ML-r²SCAN predicts that tetragonal Ga3InAu4La2 [P-4m2, #115] has an interband contribution to ε2 at 2 eV of 16.3.
ML-r2SCAN+rVV10 predicts that La5Sb4TeS2 [Amm2] has an interband contribution to ε2 at 2 eV of 7.3.
ML-r²SCAN predicts that tetragonal InRh2Pd3 [P4/mmm, #123] has an interband contribution to ε2 at 2 eV of 20.2.
ML-r²SCAN predicts that orthorhombic ZnNiP2 [Cmcm, #63] has an interband contribution to ε2 at 2 eV of 18.6.
ML-r2SCAN+rVV10 gives tetragonal Ta2Cu2CeO4Se2 [I4/mmm, #139] an interband contribution to ε2 at 2 eV of 2.92.
ML-r²SCAN gives Nb2MoIr [P4/mmm] an interband contribution to ε2 at 2 eV of 41.2.
ML-r²SCAN predicts that orthorhombic MoPt6Si [Cmmm, #65] has an interband contribution to ε2 at 2 eV of 34.1.
ML-r²SCAN predicts that tetragonal Ir3AuCu4La2 [P-4m2, #115] has an interband contribution to ε2 at 2 eV of 25.3.
ML-r²SCAN gives tetragonal Rh4Sr2As3 [I-4m2, #119] an interband contribution to ε2 at 2 eV of 16.1.
ML-r²SCAN predicts that cubic Ga7Hf4P6 [Im-3m, #229] has an interband contribution to ε2 at 2 eV of 25.5.
ML-r²SCAN gives orthorhombic Ga2Pt4HfSc [Amm2, #38] an interband contribution to ε2 at 2 eV of 17.7.
ML-r2SCAN+rVV10 predicts that monoclinic Co2Cd [C2/m, #12] has an interband contribution to ε2 at 2 eV of 19.2.
ML-r²SCAN gives Ti2TaVC4 [P2/m] an interband contribution to ε2 at 2 eV of 13.1.
ML-r²SCAN predicts that hexagonal RuTaTe [P-62m, #189] has an interband contribution to ε2 at 2 eV of 19.1.
ML-r²SCAN gives monoclinic Au7CuMg8 [Cm, #8] an interband contribution to ε2 at 2 eV of 14.0.
ML-r²SCAN gives tetragonal AgCuAl2Mg2Se2 [P-4m2, #115] an interband contribution to ε2 at 2 eV of 12.5.